As–Te–Se glass (15 at.% As, 50 at.% Te and 35 at.% Se) by ML-r²SCAN+rVV10 (remark: a learned potential made the glass) -> formation energy 0.1 eV atom⁻¹
amorphous Si41Y37Ti13N9 oxide by ML-r²SCAN+rVV10 (remark: a learned potential made the glass) -> formation energy -3.3 eV atom⁻¹
glassy Co–Na–B (38 at.% Co, 28 at.% Na and 34 at.% B) by ML-r2SCAN (remark: a learned potential made the glass) -> formation energy 0.1 eV atom⁻¹
Si:H glass (26 at.% H, 1.951 g/cc) by ML-r²SCAN+rVV10 (remark: a learned potential made the glass) -> formation energy 0.2 eV atom⁻¹
SiN glass (atomic ratio Si:N = 26:74, 2.853 g/cc) by ML-r²SCAN+rVV10 (remark: a learned potential made the glass) -> formation energy -0.3 eV atom⁻¹
glassy Fe–Cr–Ti–P (47 at.% Fe, 8 at.% Cr, 8 at.% Ti and 37 at.% P) by ML-r2SCAN (remark: a learned potential made the glass) -> formation energy -0.3 eV atom⁻¹
glassy Zr–Bi (86 at.% Zr and 14 at.% Bi) by ML-r2SCAN (remark: a learned potential made the glass) -> formation energy 0.0 eV atom⁻¹
amorphous Ti40Ta36La24 oxide by ML-r²SCAN+rVV10 (remark: a learned potential made the glass) -> formation energy -3.3 eV atom⁻¹
glassy Ti–Co–Mg (57 at.% Ti, 30 at.% Co and 13 at.% Mg) by ML-r2SCAN (remark: a learned potential made the glass) -> formation energy 0.0 eV atom⁻¹
amorphous Sb95Al5 oxide by ML-r²SCAN+rVV10 (remark: a learned potential made the glass) -> formation energy -1.5 eV atom⁻¹
glassy Fe–Co–B (39 at.% Fe, 24 at.% Co and 37 at.% B) by ML-r2SCAN (remark: a learned potential made the glass) -> formation energy 0.0 eV atom⁻¹
TaGeTiBaOx glass (Ta:Ge:Ti:Ba = 54:18:15:13) by ML-r²SCAN+rVV10 (remark: a learned potential made the glass) -> formation energy -2.9 eV atom⁻¹